Estimates for ideal, clean interfaces

At the surrogate r2SCAN+rVV10 level, tetragonal ZrAl3(001) on stannite Ag2ZnSnS4(110) (remark: this method failed a lab check: work of separation) shows a W_sep of 1.41 J m⁻².
According to surrogate r2SCAN+rVV10, Pm-3m NbIr3(100) on Fd-3m HfW2(111) has a W_sep of 6.55 J m⁻².
At the surrogate r2SCAN+rVV10 level, Al(111) on NiGe(111) (MnP structure) (remark: this method has passed no lab check, and failed one on pairs that react) shows a W_sep of 2.08 J m⁻².
According to surrogate r2SCAN+rVV10, cubic AcH2(111) on cubic HfO2(111) (remark: this method failed a lab check: work of separation) has a W_sep of 0.95 J m⁻².